K<sub>2</sub>SnPbBr<sub>6</sub> (R3) was studied in ML-r2SCAN+rVV10 shifted to the HSE06 gap, where its refractive index at 589 nm (E ⊥ c) equals 2.22.
Ca12Sb4As2Se3 (I41/amd) was studied in ML-r2SCAN+rVV10 shifted to the HSE06 gap, where its refractive index at 589 nm (E ⊥ c) equals 3.45.
Within ML-r2SCAN shifted to the HSE06 gap, CaLaS<sub>2</sub>F (P4/nmm) is found to have a refractive index at 589 nm (E ⊥ c) of 2.41.
Within ML-r2SCAN+U shifted to the HSE06 gap, Rb2NbTaO6 (R3) is found to have a refractive index at 589 nm (E ⊥ c) of 1.97.
Ba<sub>7</sub>CaIr<sub>2</sub>O<sub>12</sub> (R32) was studied in ML-r2SCAN shifted to the HSE06 gap, where its refractive index at 589 nm (E ⊥ c) equals 1.96.
Ra2NCl (R-3m) was studied in ML-r2SCAN+rVV10 shifted to the HSE06 gap, where its refractive index at 589 nm (E ⊥ c) equals 2.37.
NaTlAl<sub>2</sub>Cl<sub>8</sub> (R-3) was studied in ML-r2SCAN shifted to the HSE06 gap+SOC, where its refractive index at 589 nm (E ⊥ c) equals 1.74.
Within ML-r2SCAN+rVV10 shifted to the HSE06 gap, MgAl<sub>2</sub>Te<sub>4</sub> (P-42m) is found to have a refractive index at 589 nm (E ⊥ c) of 2.78.
InBF<sub>6</sub> (P-31c) was studied in ML-r2SCAN shifted to the HSE06 gap, where its refractive index at 589 nm (E ⊥ c) equals 1.42.
BaCo<sub>2</sub>F<sub>6</sub> (P-31m) was studied in ML-r2SCAN+U shifted to the HSE06 gap, where its refractive index at 589 nm (E ⊥ c) equals 1.49.
Sn7H3N2LiO6 (P3121) was studied in ML-r2SCAN+rVV10 shifted to the HSE06 gap, where its refractive index at 589 nm (E ⊥ c) equals 2.51.
Ce(ClO<sub>3</sub>)<sub>4</sub> (P4<sub>2</sub>/n) was studied in ML-r2SCAN+rVV10 shifted to the HSE06 gap, where its refractive index at 589 nm (E ⊥ c) equals 2.18.